Pd (space group Fm-3m), dilute Ni solute; ML-r2SCAN meta-GGA; enthalpy of dissolution of the solute from its elemental form 0.0 eV
Cu2Hg2O5(112) surface (space group I41/a); ML-r2SCAN meta-GGA; γ_surf 0.8 J m-2
Ca3RhAg2 (space group P4/mmm); ML-r2SCAN meta-GGA; plasma frequency 4.9 eV
Hf3Te2(001) (I4/mmm)/ThCl4(101) (I41/amd) contact; ML-r2SCAN+rVV10 with HSE06 band edges (remark: this method failed a lab check); n-SBH 0.9 eV